# Learned estimates of DFT results (not first-principles results)

Compound & Method & Remark & Result \\
\hline
β-Ga$_{1.75}$In$_{0.25}$O$_{3}$/β-In$_{0.5}$Al$_{0.5}$GaO$_{3}$ heterojunction (substrate: β-Al$_{0.25}$In$_{0.25}$Ga$_{1.5}$O$_{3}$(001)) & an ML model of a dielectric-dependent hybrid with spin–orbit coupling & this method failed a lab check & valence band offset E$_{v}$(β-In$_{0.25}$Ga$_{1.75}$O$_{3}$) − E$_{v}$(β-Al$_{0.5}$In$_{0.5}$GaO$_{3}$) -0.19 eV \\
NaNbO$_{3}$/PbTi$_{0.75}$Zr$_{0.25}$O$_{3}$ heterojunction (substrate: SrTiO$_{3}$(001)) & an ML model of a dielectric-dependent hybrid with spin–orbit coupling & this method failed a lab check & valence band offset E$_{v}$(NaNbO$_{3}$) − E$_{v}$(PbZr$_{0.25}$Ti$_{0.75}$O$_{3}$) -1.22 eV \\
LaAl0.25Ga0.75O3/BiAlO3 on SrTiO3(001) & an ML model of a dielectric-dependent hybrid with spin–orbit coupling & this method failed a lab check & valence band offset E$_{v}$(LaAl$_{0.25}$Ga$_{0.75}$O$_{3}$) − E$_{v}$(BiAlO$_{3}$) -0.70 eV \\
Sr$_{0.5}$Pb$_{0.5}$Zr$_{0.25}$Ti$_{0.75}$O$_{3}$/CaSnO$_{3}$ heterojunction (substrate: LaGaO$_{3}$(001)) & an ML model of a dielectric-dependent hybrid with spin–orbit coupling & this method failed a lab check & valence band offset E$_{v}$(Sr$_{0.5}$Pb$_{0.5}$Zr$_{0.25}$Ti$_{0.75}$O$_{3}$) − E$_{v}$(CaSnO$_{3}$) 1.89 eV \\
Ba$_{0.5}$Pb$_{0.5}$Hf$_{0.5}$Ti$_{0.5}$O$_{3}$/CaHfO$_{3}$ heterojunction (substrate: NdScO$_{3}$(001)) & an ML model of a dielectric-dependent hybrid with spin–orbit coupling & this method failed a lab check & valence band offset E$_{v}$(Ba$_{0.5}$Pb$_{0.5}$Hf$_{0.5}$Ti$_{0.5}$O$_{3}$) − E$_{v}$(CaHfO$_{3}$) 0.97 eV \\
SrTiO3/Ba0.5Pb0.5Hf0.75Ti0.25O3 on LaScO3(001) & an ML model of a dielectric-dependent hybrid with spin–orbit coupling & this method failed a lab check & valence band offset E$_{v}$(SrTiO$_{3}$) − E$_{v}$(Ba$_{0.5}$Pb$_{0.5}$Hf$_{0.75}$Ti$_{0.25}$O$_{3}$) -0.21 eV \\
Ca$_{0.5}$Sr$_{0.5}$TiO$_{3}$/Pb$_{0.5}$Sr$_{0.5}$TiO$_{3}$ heterojunction (substrate: YScO$_{3}$(001)) & an ML model of a dielectric-dependent hybrid with spin–orbit coupling & this method failed a lab check & valence band offset E$_{v}$(Sr$_{0.5}$Ca$_{0.5}$TiO$_{3}$) − E$_{v}$(Sr$_{0.5}$Pb$_{0.5}$TiO$_{3}$) -0.91 eV \\
SrTiO$_{3}$/La$_{0.5}$Bi$_{0.5}$In$_{0.5}$Y$_{0.5}$O$_{3}$ heterojunction (substrate: KNbO$_{3}$(001)) & an ML model of a dielectric-dependent hybrid with spin–orbit coupling & this method failed a lab check & valence band offset E$_{v}$(SrTiO$_{3}$) − E$_{v}$(La$_{0.5}$Bi$_{0.5}$In$_{0.5}$Y$_{0.5}$O$_{3}$) -0.58 eV \\
PbSnO$_{3}$/KNb$_{0.5}$Ta$_{0.5}$O$_{3}$ heterojunction (substrate: SrTiO$_{3}$(001)) & an ML model of a dielectric-dependent hybrid with spin–orbit coupling & this method failed a lab check & valence band offset E$_{v}$(PbSnO$_{3}$) − E$_{v}$(KTa$_{0.5}$Nb$_{0.5}$O$_{3}$) 0.67 eV \\
NaNbO$_{3}$/PbTiO$_{3}$ heterojunction (substrate: SrTiO$_{3}$(001)) & an ML model of a dielectric-dependent hybrid with spin–orbit coupling & this method failed a lab check & valence band offset E$_{v}$(NaNbO$_{3}$) − E$_{v}$(PbTiO$_{3}$) -1.28 eV \\
KNb$_{0.25}$Ta$_{0.75}$O$_{3}$/SrHfO$_{3}$ heterojunction (substrate: PbHfO$_{3}$(001)) & an ML model of a dielectric-dependent hybrid with spin–orbit coupling & this method failed a lab check & valence band offset E$_{v}$(KTa$_{0.75}$Nb$_{0.25}$O$_{3}$) − E$_{v}$(SrHfO$_{3}$) 0.59 eV \\
β-Ga$_{1.5}$In$_{0.5}$O$_{3}$/β-Al$_{1.25}$In$_{0.25}$Ga$_{0.5}$O$_{3}$ heterojunction (substrate: β-In$_{0.5}$Ga$_{1.5}$O$_{3}$(010)) & an ML model of a dielectric-dependent hybrid with spin–orbit coupling & this method failed a lab check & valence band offset E$_{v}$(β-In$_{0.5}$Ga$_{1.5}$O$_{3}$) − E$_{v}$(β-Al$_{1.25}$In$_{0.25}$Ga$_{0.5}$O$_{3}$) 0.13 eV \\